Machine-learning estimates, not calculations

With ML-estimated r2SCAN+rVV10, we obtain for La₂Si₂O₇(011) (P2₁/c) covered by TiAl₃(001) (I4/mmm) (remark: this method failed a lab check: work of separation) an interfacial work of separation of 1.3 J/m^2.
Calculations on Cu₂MgSiSe₄(110) (Pmn2₁) covered by Nb₂GaC(0001) (P6₃/mmc) with ML-estimated r2SCAN+rVV10 (remark: this method failed a lab check: work of separation) yield an interfacial work of separation of 2.44 J/m^2.
Calculations on BaTiF₆(10-10) (R-3m) covered by Ta₂N(10-10) (P-31m) with ML-estimated r2SCAN+rVV10 (remark: this method failed a lab check: work of separation) yield an interfacial work of separation of 1.15 J/m^2.
Calculations on Si(100) (Fd-3m) covered by CdSiAs₂(101) (I-42d) with ML-estimated r2SCAN+rVV10 yield an interfacial work of separation of 1.04 J/m^2.
Calculations on SrF₂(110) (Fm-3m) covered by Pt₂Si(112) (I4/mmm) with ML-estimated r2SCAN+rVV10 (remark: this method failed a lab check: work of separation) yield an interfacial work of separation of 0.68 J/m^2.
With ML-estimated r2SCAN+rVV10, we obtain for CaSb₂O₆(11-20) (P-31m) covered by ZnO₂H₂(001) (P2₁2₁2₁) an interfacial work of separation of 1.95 J/m^2.
With ML-estimated r2SCAN+rVV10, we obtain for MoS₂(0001) (P6₃/mmc) covered by Nb₂B₃(010) (Cmcm) (remark: this method failed a lab check: work of separation) an interfacial work of separation of 1.6 J/m^2.
Calculations on I4/mcm Hf2Si(211) on Im-3m Nb(110) with ML-estimated r2SCAN+rVV10 yield an interfacial work of separation of 4.35 J/m^2.
Calculations on Cmcm HfGe2(010) on R-3m Sb(0001) with ML-estimated r2SCAN+rVV10 yield an interfacial work of separation of 1.11 J/m^2.
With ML-estimated r2SCAN+rVV10, we obtain for RuAl(100) (Pm-3m) covered by TiC(100) (Fm-3m) an interfacial work of separation of 5.54 J/m^2.
Calculations on Dy(10-10) (P6₃/mmc) covered by ZrB₁₂(100) (Fm-3m) with ML-estimated r2SCAN+rVV10 yield an interfacial work of separation of 4.08 J/m^2.
With ML-estimated r2SCAN+rVV10, we obtain for ZnTe(111)B (F-43m) covered by TaGe₂(0001) (P6₂22) (remark: this method failed a lab check: work of separation) an interfacial work of separation of 1.08 J/m^2.
With ML-estimated r2SCAN+rVV10, we obtain for CaCrO₄(110) (I4₁/amd) covered by GaS(0001) (P6₃/mmc) an interfacial work of separation of 0.25 J/m^2.
With ML-estimated r2SCAN+rVV10, we obtain for P4132 Nb3Al2C(110) on Cmcm Sr2Ta2O7(010) (remark: this method failed a lab check: work of separation) an interfacial work of separation of 1.27 J/m^2.
With ML-estimated r2SCAN+rVV10, we obtain for P63/mmc Tc(0001) on P-3m1 SrZn2P2(10-11) (remark: this method failed a lab check: work of separation) an interfacial work of separation of 1.86 J/m^2.
Calculations on SiO₂(100) (P4₁2₁2) covered by NbIr(101) (P4/mmm) with ML-estimated r2SCAN+rVV10 (remark: this method failed a lab check: work of separation) yield an interfacial work of separation of 2.87 J/m^2.
With ML-estimated r2SCAN+rVV10, we obtain for Co(110) (Fm-3m) covered by TaRu(110) (P4/mmm) an interfacial work of separation of 4.82 J/m^2.
Calculations on Cu₃Al(001) (Pmmn) covered by HfRu(100) (Pm-3m) with ML-estimated r2SCAN+rVV10 yield an interfacial work of separation of 3.92 J/m^2.
Calculations on Cmcm FeAl6(001) on P-6m2 WC(10-11) with ML-estimated r2SCAN+rVV10 yield an interfacial work of separation of 3.7 J/m^2.
With ML-estimated r2SCAN+rVV10, we obtain for InI(010) (Cmcm) covered by V₃Sn(110) (Pm-3n) (remark: this method failed a lab check: work of separation) an interfacial work of separation of 1.89 J/m^2.
Calculations on P42/mnm TaO2(100) on P63/mmc GaS(0001) with ML-estimated r2SCAN+rVV10 (remark: this method failed a lab check: work of separation) yield an interfacial work of separation of 0.2 J/m^2.
With ML-estimated r2SCAN+rVV10, we obtain for CuSe₂(101) (Pnnm) covered by Be(0001) (P6₃/mmc) an interfacial work of separation of 1.27 J/m^2.
With ML-estimated r2SCAN+rVV10, we obtain for MoO₃(100) (Pnma) covered by AgScSe₂(10-12) (P-3m1) an interfacial work of separation of 0.62 J/m^2.
With ML-estimated r2SCAN+rVV10, we obtain for AlGaN₂(010) (Pmc2₁) [wurtzite (10-10)] covered by ScNbO₄(010) (P2/c) an interfacial work of separation of 1.92 J/m^2.
With ML-estimated r2SCAN+rVV10, we obtain for Os(0001) (P6₃/mmc) covered by TiH₂(101) (I4/mmm) an interfacial work of separation of 3.89 J/m^2.
With ML-estimated r2SCAN+rVV10, we obtain for IrF₃(10-14) (R-3c) covered by NbRuSb(110) (F-43m) an interfacial work of separation of 3.19 J/m^2.
With ML-estimated r2SCAN+rVV10, we obtain for ZrO₂(111) (Fm-3m) covered by KBiS₂(10-14) (R-3m) an interfacial work of separation of 0.49 J/m^2.
Calculations on Ge₂ON₂(100) (Cmc2₁) covered by Pd(110) (Fm-3m) with ML-estimated r2SCAN+rVV10 (remark: this method failed a lab check: work of separation) yield an interfacial work of separation of 2.46 J/m^2.
With ML-estimated r2SCAN+rVV10, we obtain for Zr₃Te(100) (I-4) covered by NbRh₃(100) (Pm-3m) an interfacial work of separation of 4.03 J/m^2.
With ML-estimated r2SCAN+rVV10, we obtain for CaGeN₂(100) (I-42d) covered by IrSi(011) (Pnma) (remark: this method failed a lab check: work of separation) an interfacial work of separation of 3.08 J/m^2.
With ML-estimated r2SCAN+rVV10, we obtain for Al(111) on Mo-ended Mo2B(001) (CuAl2 structure) (remark: this method has passed no lab check, and failed one on pairs that react) an interfacial work of separation of 4.16 J/m^2.
Calculations on Nb₃S₄(11-20) (P6₃/m) covered by In(101) (I4/mmm) with ML-estimated r2SCAN+rVV10 yield an interfacial work of separation of 0.83 J/m^2.